compound	space group	system	method	surface energy [J/m2]
(11-22) Al2Pb4O7 surface	P-3	-	ML-r²SCAN	0.47
(102) AuMgYb surface	Pnma	-	ML-r²SCAN	0.98
(010) Ca2SrGe3O9 surface	P-1	-	ML-r²SCAN	0.78
(011) manganese chromite surface	Pmmn	-	ML-r²SCAN	1.56
(011) NdGeBO5 surface	P2_1/c	-	ML-r²SCAN	1.00
ScCd2BC2	P63/mmc	(10-13) surface	ML-r²SCAN	1.08
(-111) ZnHg3Mg8Se12 surface	P1	-	ML-r²SCAN	0.43
TiSeF	P21/m	(10-1) surface	ML-r2SCAN+rVV10	0.37